## KCuMgSnS4 [P31, no. 144], Pm_Cu
an ML model of the study of a defect (r2SCAN, against HSE06's band edges) results
remark: further charges may be stable
defect's formation energy in mid-gap, under the growth that favours it: 2.71 eV

## In3GaP4 [P-43m, no. 215], Sn_In
an ML model of the study of a defect (r2SCAN, against HSE06's band edges) results
remark: further charges may be stable
defect's formation energy in mid-gap, under the growth that favours it: -0.11 eV

## NiSi64 [R-3m], Ti on Si's site
an ML model of the study of a defect (r2SCAN, against HSE06's band edges) results
remark: further charges may be stable
defect's formation energy in mid-gap, under the growth that favours it: 2.78 eV

## BiScWO6 [P2/m, no. 10], Sc_i, in the growth that favours it most
ML-r2SCAN with HSE06 band edges results
remark: further charges may be stable
formation energy with Fermi level in mid gap: 1.03 eV